Provenance: each value below was estimated by a machine-learned model emulating the named method, and none was calculated or measured. Some random noise has been added.

The surrogate HSE06 value of the interstitial trapping energy for interstitial Zn attached to the Se2V complex in diamond cubic Si (Fd-3m) (remark: all defects neutral) is 3.6 eV.
Property: complex binding energy (neutral pair from neutral constituents, positive if bound); system: iron replacing silicon complexed with platinum replacing germanium in zinc-blende Si0.5Ge0.5 (F-43m, an ordered alloy); surrogate HSE06 value: about 0.5 eV.
Turning to the complex formed when an interstitial Hf atom joins a vacancy whose nearest neighbours include two Bi in diamond-cubic Ge (Fd-3m), the surrogate HSE06 interstitial trapping energy (energy before capture minus energy after, neutral charge states throughout) amounts to 2.2 eV.
The stepwise interstitial binding energy obtained with surrogate HSE06 for a vacancy decorated with four Sn on adjacent substitutional sites in diamond cubic Si (Fd-3m) after capturing an extra Ag atom between lattice sites (remark: all defects neutral) is 1.9 eV.
In the surrogate HSE06 description of Na at an interstitial site added to a vacant site bordered by two N in substitutional positions in silicon (remark: all defects neutral), the interstitial trapping energy is 3.43 eV.
For the interstitial trapping energy (energy before capture minus energy after, neutral charge states throughout) of a vacant site bordered by two Mg in substitutional positions in diamond-cubic germanium (Fd-3m) after capturing an interstitial Ni atom, surrogate HSE06 yields 1.7 eV.
For the Bi-H pair (Bi_Si–H_Ge) in zinc blende Si0.5Ge0.5 (long-range-ordered alloy), the surrogate HSE06 binding energy E_b (energy cost of separating the pair) for neutral defects is about 2.07 eV.
The surrogate HSE06 data give the binding energy (positive if they attract) (between neutral defects) for a sodium–palladium defect pair (Na_{Ge}–Pd_{i}) in zinc-blende Si0.5Ge0.5 (long-range-ordered alloy) as about 2.6 eV.
If you need the interstitial binding energy (relative to the existing neutral cluster and a distant neutral interstitial, positive if bound) for a monovacancy with three B substituted in its first shell in germanium (Ge) after capturing an extra Ni atom between lattice sites, surrogate HSE06 gives 2.42 eV.
What does surrogate HSE06 give for the binding energy (positive if they attract) (between neutral defects) of Br on Ge's site next to Sb on Ge's site in diamond-cubic Ge (Fd-3m)? about 1.41 eV.
The surrogate HSE06 number for the sequential binding energy (energy with which the preformed neutral cluster holds one further neutral interstitial) of diamond cubic Si containing an extra Mo atom between lattice sites attached to a vacancy whose nearest neighbours include three Sb is about 1.61 eV.
Within surrogate HSE06, the stepwise interstitial binding energy for the B interstitial added to a vacant site bordered by one Zn in substitutional positions in diamond-cubic germanium (remark: all defects neutral) comes to about 5.0 eV.
The surrogate HSE06 result for the pairing energy (positive means attraction) for neutral defects of a vacancy on the Ge sublattice neighboring Y incorporated on the Si sublattice (V_Ge–Y_Si) in zincblende SiGe (F-43m, no. 216, ordered alloy phase) is about 2.7 eV.
